Estimated by a model fitted to DFT

crystal; method; remark; work of separation [J m-2]
hexagonal cobalt (0001)/orthorhombic Y3Ge4 (001) junction; ML-estimated r2SCAN+rVV10; -; 2.77
cubic vanadium (100)/tetragonal tin dioxide (110) junction; ML-estimated r2SCAN+rVV10; this method failed a lab check: work of separation; 3.33
monoclinic zirconium tritelluride (10-1)/tetragonal barium titanate (110) junction; ML-estimated r2SCAN+rVV10; this method failed a lab check: work of separation; 0.77
P-6m2 ZrTe(10-11) on Pnma PtGe(001); ML-estimated r2SCAN+rVV10; -; 2.26
cubic hafnium nitride (100)/orthorhombic dimolybdenum carbide (010) junction; ML-estimated r2SCAN+rVV10; -; 3.43
tetragonal niobium arsenide (101)/tetragonal Ba2ZnN2 (101) junction; ML-estimated r2SCAN+rVV10; this method failed a lab check: work of separation; 0.86
tetragonal lanthanum fluorosulfide (101)/cubic silver bromide (110) junction; ML-estimated r2SCAN+rVV10; -; 0.85
cubic Co2FeSi (100)/monoclinic Gd3BiO3 (100) junction; ML-estimated r2SCAN+rVV10; this method failed a lab check: work of separation; 2.23
cubic ThRh3 (110)/orthorhombic platinum digermanide (110) junction; ML-estimated r2SCAN+rVV10; -; 3.96
orthorhombic sodium magnesium fluoride (010)/orthorhombic Bi2GeO5 (100) junction; ML-estimated r2SCAN+rVV10; -; 1.18
cubic neodymium monotelluride (100)/tetragonal zirconium silicate (110) junction; ML-estimated r2SCAN+rVV10; this method failed a lab check: work of separation; 0.82
Fd-3m TiW(100) [bcc (100)] on I4/mcm Mo5Ge3(110); ML-estimated r2SCAN+rVV10; -; 4.21
orthorhombic zirconium digermanide (010)/rhombohedral strontium nitride bromide (10-11) junction; ML-estimated r2SCAN+rVV10; this method failed a lab check: work of separation; 0.75
Sc(0001) on ZnF2(100) (rutile structure); ML-estimated r2SCAN+rVV10; this method has passed no lab check, and failed one on pairs that react; 3.34
cubic tantalum (100)/cubic copper (110) junction; ML-estimated r2SCAN+rVV10; -; 4
orthorhombic nickel monosilicide (001)/cubic gallium arsenide (110) junction; ML-estimated r2SCAN+rVV10; this method failed a lab check: work of separation; 1.5
Pm-3m PrMg(111) on Pm-3m PrCd(110); ML-estimated r2SCAN+rVV10; -; 1.9
orthorhombic hafnium digermanide (010)/hexagonal niobium nitride (10-12) junction; ML-estimated r2SCAN+rVV10; -; 3.58
tetragonal InGaSb2 (100) [zincblende (110)]/orthorhombic zinc chloride (010) junction; ML-estimated r2SCAN+rVV10; -; 0.54
hexagonal chromium aluminum carbide (0001)/trigonal silica (10-10) junction; ML-estimated r2SCAN+rVV10; this method failed a lab check: work of separation; 3.28
P42/mnm TaO2(100) on P63/mmc NiSb(10-10); ML-estimated r2SCAN+rVV10; -; 0.81
I4/mmm In(001) on P6/mmm YbSi2(11-21); ML-estimated r2SCAN+rVV10; -; 1.14
P-4m2 HgCdTe2(001) [zincblende (100)] on Pnma ThSe2(100); ML-estimated r2SCAN+rVV10; -; 0.28
iridium (111) deposited on zinc fluoride (110); ML-estimated r2SCAN+rVV10; this method failed a lab check: a work of adhesion's change between two substrates; 0.69